Estimated by a model fitted to DFT

With ML-predicted r2SCAN+rVV10, we obtain for the rhombohedral NaInSe2(01-12)/scheelite-type SrZnF4(112) interface a work of separation of 0.79 J m⁻². With ML-predicted r2SCAN+rVV10, we obtain for the tetragonal Sn(110)/cubic LaMg2(110) interface a work of separation of 2.21 J m⁻². Calculations on the tetragonal V5Si3(110)/β′-NbRu(110) interface with ML-predicted r2SCAN+rVV10 yield a work of separation of 4.82 J m⁻². With ML-predicted r2SCAN+rVV10, we obtain for the rhombohedral Y6WO12(10-11)/trigonal BaMg2Bi2(0001) interface a work of separation of 1.78 J m⁻². With ML-predicted r2SCAN+rVV10, we obtain for the cubic LuMg(111)/hexagonal SrAgP(10-10) interface (remark: this method failed a lab check: work of separation) a work of separation of 1.87 J m⁻². Calculations on the orthorhombic IrSi(011)/orthorhombic IrGe(011) interface with ML-predicted r2SCAN+rVV10 yield a work of separation of 3.78 J m⁻². Calculations on a film of Nb(110) on LaB6(111) with ML-predicted r2SCAN+rVV10 (remark: this method has passed no lab check, and failed one on pairs that react) yield a work of separation of 3.44 J m⁻². Calculations on the hexagonal Pt2B(0001)/tetragonal Bi2OS2(001) interface with ML-predicted r2SCAN+rVV10 (remark: this method failed a lab check: work of separation) yield a work of separation of 1.18 J m⁻². Calculations on Fm-3m TaC(100) on Immm CsS(011) with ML-predicted r2SCAN+rVV10 (remark: this method failed a lab check: work of separation) yield a work of separation of 0.43 J m⁻². Calculations on P-62m Pd2Si(0001) on P6/mmm TaB2(0001) with ML-predicted r2SCAN+rVV10 yield a work of separation of 4.47 J m⁻². With ML-predicted r2SCAN+rVV10, we obtain for P-62m TaN(10-10) on Pna21 MgSiN2(010) (remark: this method failed a lab check: work of separation) a work of separation of 2.93 J m⁻². Calculations on the cubic SrS(100)/rhombohedral KSmS2(0001) interface with ML-predicted r2SCAN+rVV10 yield a work of separation of 0.21 J m⁻². Calculations on the trigonal PtSe2(0001)/bcc K(110) interface with ML-predicted r2SCAN+rVV10 yield a work of separation of 0.87 J m⁻². Calculations on the hexagonal V2AlC(0001)/tetragonal Ta2Ni(101) interface with ML-predicted r2SCAN+rVV10 yield a work of separation of 5.18 J m⁻². With ML-predicted r2SCAN+rVV10, we obtain for the wurtzite CuI(10-10)/antifluorite Li2O(111) interface a work of separation of 0.21 J m⁻². With ML-predicted r2SCAN+rVV10, we obtain for P42/mnm CoGa3(001) on Pm-3m TbHg(111) a work of separation of 2.73 J m⁻².